Calculated results with some random noise added

{"compound": "A-La2O3", "system": "Si(La)–N(O) pair", "method": "approximate hybrid DFT (HSE06)", "remark": "N_O–Si_La(+6) may not be converged; N_O–Si_La(+5) may not be converged", "transition level below conduction band (+6/+5) [eV]": 4.2}